Surrogate-model predictions

- HoHg(111) [Pm-3m] grown on Ag(100) [Fm-3m]: surrogate r²SCAN+rVV10 work of separation 2.1 J/m²
- I41md NbAs(001) on Pnna GeAsSe(001): surrogate r²SCAN+rVV10 (remark: this method failed a lab check: work of separation) work of separation 2.2 J/m²
- Co(100) [Fm-3m] grown on ZnGa2Se4(001) [I-4]: surrogate r²SCAN+rVV10 (remark: this method failed a lab check: work of separation) work of separation 2.1 J/m²
- Cu2GeTe3(010) [Imm2] grown on Sn(100) [I41/amd]: surrogate r²SCAN+rVV10 work of separation 0.6 J/m²
- KLaTe2(11-20) [R-3m] grown on Tb2O2Te(103) [I4/mmm]: surrogate r²SCAN+rVV10 work of separation 0.6 J/m²
- SrF2(110) [Fm-3m] grown on FeSe2(101) [Pnnm]: surrogate r²SCAN+rVV10 work of separation 0.3 J/m²
- HfW2(100) [Fd-3m] grown on ScTaO4(110) [P2/c]: surrogate r²SCAN+rVV10 (remark: this method failed a lab check: work of separation) work of separation 2.2 J/m²
- Ti-terminated Ti2GaC(0001) covered by CuAu(101): surrogate r²SCAN+rVV10 (remark: this method has passed no lab check, and failed one on pairs that react) work of separation 4.1 J/m²
- BaZnOS(110) [Cmcm] grown on Ba2NF(0001) [R-3m]: surrogate r²SCAN+rVV10 work of separation 0.9 J/m²
- Pm-3m VRh3(111) on Pnma Cr3C(010): surrogate r²SCAN+rVV10 work of separation 5.8 J/m²
- P-3m1 Ta2C(0001) on Cmcm Y3Ge4(001): surrogate r²SCAN+rVV10 work of separation 3.6 J/m²
- Nb4N5(100) [I4/m] grown on ZrSi(010) [Cmcm]: surrogate r²SCAN+rVV10 work of separation 2 J/m²
- P63/mmc MnTe(0001) on P-3m1 MgI2(0001): surrogate r²SCAN+rVV10 work of separation 0.2 J/m²
- WTe2(001) [Pmn21] grown on V2O5(001) [P21/m]: surrogate r²SCAN+rVV10 (remark: this method failed a lab check: work of separation) work of separation 0.3 J/m²
- Pm-3m PrHg(110) on Pa-3 SrN2O6(110): surrogate r²SCAN+rVV10 (remark: this method failed a lab check: work of separation) work of separation 1.9 J/m²
- Fm-3m LaS(100) on Fm-3m KBr(100): surrogate r²SCAN+rVV10 (remark: this method failed a lab check: work of separation) work of separation 0.3 J/m²
- Fe3Al(100) [Fm-3m] grown on RbLuSe2(0001) [R-3m]: surrogate r²SCAN+rVV10 (remark: this method failed a lab check: work of separation) work of separation 0.3 J/m²
- TiTe2(0001) [P-3m1] grown on C(0001) [P63/mmc]: surrogate r²SCAN+rVV10 work of separation 0.3 J/m²
- P63/mmc Zr3Al3C5(0001) on Fm-3m PtIn2(111): surrogate r²SCAN+rVV10 work of separation 1.9 J/m²
- P4/mmm MnPt(001) on Pm-3m CsCl(110): surrogate r²SCAN+rVV10 (remark: this method failed a lab check: work of separation) work of separation 0.4 J/m²
- CoAl(111) [Pm-3m] grown on InBi(001) [P4/nmm]: surrogate r²SCAN+rVV10 work of separation 2.8 J/m²
- ThSe(100) [Fm-3m] grown on YB6(111) [Pm-3m]: surrogate r²SCAN+rVV10 work of separation 1.5 J/m²
- WB(112) covered by Rh(111): surrogate r²SCAN+rVV10 (remark: this method has passed no lab check, and failed one on pairs that react) work of separation 4.8 J/m²
- CoSi2(111) [Fm-3m] grown on Ca3VN3(010) [Cmcm]: surrogate r²SCAN+rVV10 (remark: this method failed a lab check: work of separation) work of separation 1.4 J/m²
- P4/mbm Nb3Si2(110) on F-43m AlP(110): surrogate r²SCAN+rVV10 (remark: this method failed a lab check: work of separation) work of separation 2.7 J/m²
- TiTc(100) [Pm-3m] grown on SrMg2N2(0001) [P-3m1]: surrogate r²SCAN+rVV10 (remark: this method failed a lab check: work of separation) work of separation 2.2 J/m²
- CaSnO3(001) [Pnma] grown on Sr2Ta2O7(010) [Cmcm]: surrogate r²SCAN+rVV10 work of separation 1.2 J/m²
- PdCoO2(01-12) [R-3m] grown on TaN(11-20) [P-62m]: surrogate r²SCAN+rVV10 work of separation 2.4 J/m²
- Nb21S8(100) [I4/m] grown on TaS2(0001) [P63/mmc]: surrogate r²SCAN+rVV10 work of separation 2.2 J/m²
- ThNi2(10-10) [P6/mmm] grown on Zr5Si3(10-10) [P63/mcm]: surrogate r²SCAN+rVV10 work of separation 4.4 J/m²
- SrPd2(111) [Fd-3m] grown on YbIn(111) [Pm-3m]: surrogate r²SCAN+rVV10 work of separation 2.3 J/m²
- NdTe(100) [Fm-3m] grown on Xe(111) [Fm-3m]: surrogate r²SCAN+rVV10 (remark: this method failed a lab check: work of separation) work of separation 0.1 J/m²